Estimates from a network trained on simulations for known or invented materials.

ML-r2SCAN run on TaB2 on top of 4H-SiC(000-1) finished: interface energy = 1.29 J/m²